Machine-learning estimates, not calculations

Compound  Theory  Remark  Result
MnIr (110) (P4/mmm) with a ZrB12 (111) (Fm-3m) overlayer  ML-r²SCAN+rVV10  -  work of separation (WoS) 4.8 J m-2
Os (0001) on top of Y-ended aluminium diboride-type YB2 (0001)  ML-r²SCAN+rVV10  this method has passed no lab check, and failed one on pairs that react  interfacial cleavage energy 3.9 J m-2